Predictions of a model fitted to DFT for known or invented materials

1. tetragonal Ni5Mg4Sb (P4/mmm, No. 123): ML-DFT (r2SCAN) smallest intraband plasma frequency 4.16 eV
2. Hf6MnRu5 (Immm): ML-DFT (r2SCAN) smallest intraband plasma frequency 4.18 eV
3. MgNbMn (P4/nmm): ML-DFT (r2SCAN) smallest intraband plasma frequency 1.72 eV
4. orthorhombic RuPdZr2MgCe (Pnma, No. 62): ML-DFT (r2SCAN) smallest intraband plasma frequency 1.91 eV
5. tetragonal Bi4Pt2Sr (P42/mnm, No. 136): ML-r2SCAN+rVV10 smallest intraband plasma frequency 3.06 eV
6. orthorhombic MoNbTi (Imma, No. 74): ML-DFT (r2SCAN) smallest intraband plasma frequency 4.04 eV
7. LaSc2Zn5Au4 (R-3m): ML-DFT (r2SCAN) smallest intraband plasma frequency 3.31 eV
8. orthorhombic MnZrSc14 (Amm2, No. 38): ML-DFT (r2SCAN) smallest intraband plasma frequency 0.99 eV